Rough figures, taken from calculations and perturbed at random

With approximate r2SCAN, we obtain for Fe migration by the interstitial mechanism in ZnO (P63mc) (wurtzite, charge +3, unpaired electrons: 5) (remark: In r2SCAN a form with the displaced host atom further from the guest, or the host further rearranged, lies up to 0.3 eV below the lowest compact form) a migration energy for two-dimensional diffusion in the (0 0 1) plane of 1.12 eV. With approximate HSE06, we obtain for a titanium–carbon defect pair (Ti_Si–C_N) in beta-silicon nitride a (-1/-2) level's depth below the conduction band minimum of 1.01 eV. With approximate HSE06, we obtain for a nitrogen–carbon defect pair (N_C–C_Si) in 4H-silicon carbide an E_b (energy released on pairing) for C_Si (q = 0) + N_C (q = +1) + e⁻ ⇌ (C_Si–N_C) (q = 0) of 2.03 eV. With approximate HSE06, we obtain for a fluorine–arsenic defect pair (F_i–As_Si) in α-quartz silica (remark: F_i can rearrange into a lower defect) an E_b (energy released on pairing) for neutral defects of 4.09 eV.